Surrogate-model predictions for known or invented materials

With ML-r2SCAN+rVV10, we obtain for the (001) face of CrO(MoO₄) (space group #85) an E_vac − E_VBM of 7.34 eV. Calculations on a Sb(0001)/VB(111) stack with ML-r2SCAN+rVV10 (remark: this method failed a lab check) yield a W_sep of 1.35 J/m^2.